Output of a DFT surrogate (not simulated directly):

- Ge–Si1−xGex (x = 0.34375) heterointerface on Si0.9375Ge0.0625(001): ML-HSE06 + SOC estimated energy gap of Ge 0.492 eV
- Cs6K3TlSb4 (P63/mmc, no. 194): ML-r2SCAN+rVV10 phonon contribution to the Helmholtz free energy (T = 200 K) -41.0 meV per atom
- HfO (P4/nmm, no. 129): ML-r2SCAN+D4 crystal density 12.5 g/cc
- Ba2W3CuGe4 (P6mm): ML-DFT (r2SCAN) smallest eigenvalue of the unscreened plasma frequency tensor 1.45 eV
- La3O3(O2)2 (C2/m, no. 12), 300 K: ML-DFT (r2SCAN) phononic thermal diffusivity 1.47 mm²/s
- Ba5MgSc3Ir (R3c, no. 161): ML-DFT (r2SCAN) stiffness matrix element C11 29 GPa
- CaPbGe3O9 (P-6c2): ML-DFT (r2SCAN) maximum thickness-shear electromechanical coupling coefficient k² 0.1 %
- CaPd4Zn2Ga (P4/mmm, no. 123): ML-DFT (r2SCAN) modulus of hydrostatic compression 112 GPa